Estimates, from a fitted model

# ML-estimated energy gap [eV]
monoclinic Li2Ga2GeSe6 (#9) = 2.60
FeBiWO6 = 2.26
Cu0.5GePb1.7Ba0.05S4 = 1.61
Fe1.96Ni0.04Ti2O7 = 1.97
Y(KTe)3 = 2.23
monoclinic Ba2Zn3Se6O18 (#14) = 4.63
Rb2SnCl5.57F0.43 = 4.34
Dy3InSe6 = 1.68
K2CoGeO4 = 3.02
CaP2O4 = 5.70
Al0.41In0.0288Zn0.0012Ga0.56N = 4.09
BaSrAl4O8 = 6.43
Eu2W2O7 = 1.22
CsNdSiSe4 = 2.75
SmOF = 6.10
MnZnGe1.5Si0.5N4 = 2.95
Tl2Cu2SnSe3S = 1.08
monoclinic TaLi2CsS4 (#14) = 3.18
CsAg2Se0.98Te0.02S6 = 2.24
Ga9CrAs3P7 = 1.47
GeS0.5O1.5 = 4.39
Al0.85In0.15N0.83Sb0.17 = 2.06
Rb2PtBr6 = 1.81
MnHClO = 4.86